# Predictions of a model fitted to DFT for real and hypothetical materials (not first-principles results)

Formula; Space group; Case; Theory; Remark; Result
MgSc5Al2Sn4Au3; #11; -; ML-DFT (r2SCAN); -; ε″ (interband, 2 eV) 22.8
MnCa4O5; #82; -; ML-DD-r2SCANH with spin-orbit coupling; -; Eg^dir − Eg (DD-r2SCANH) 0.072 eV
ScCa9In2; #123; -; ML-DFT (r2SCAN); -; ε″ (interband, 2 eV) 8.1
ZnSiAsP; I212121; Al on Si's site, in the growth that favours it most; ML-r2SCAN with HSE06 band edges; further charges may be stable; formation energy at the VBM for charge state 0 0.90 eV